Machine-learning estimates for known or invented materials (not simulated directly).

Within ML-r2SCAN, hexagonal Ru₃IrAl₃B₂ (space group P6̄2m) is found to have a formation energy per atom including spin-orbit coupling of -0.6 eV atom⁻¹.

Within ML-r2SCAN, hexagonal Hf₃RhZn₃Si₂ (space group P6̄2m) is found to have a formation energy per atom including spin-orbit coupling of -0.6 eV atom⁻¹.

Within ML-r2SCAN, monoclinic Ba₃PtSn₃ (space group C2/m) is found to have a formation energy per atom including spin-orbit coupling of -0.8 eV atom⁻¹.

Ba2PtCu (space group P21/m) was studied in ML-r2SCAN, where its formation energy per atom including spin-orbit coupling equals -0.5 eV atom⁻¹.